Learned estimates of DFT results for known or invented materials.

## AlMg₂ (#140), (110)-oriented surface
ML-RPBE results
adsorption energy of O by RPBE: -1.70 eV

## Ca₂GaPt₄Si₃ (#115), (001)-oriented surface
ML-RPBE results
adsorption energy of C by RPBE: 3.18 eV